film of TiSb₂(101) on Zn(0001) by ML-r2SCAN+rVV10 => contact potential difference 0.05 eV